Output of a DFT surrogate for known or invented materials (not first-principles results)

ML-r2SCAN+rVV10 run on Co2GeO5 (space group Imma) finished: predicted least direct gap = 1.2 eV
ML-r2SCAN run on calcium palladium niobium arsenide Ca3Pd9Nb2As (space group No. 164) finished: plasmonic quality −ε1/ε2 at 633 nm = 0.0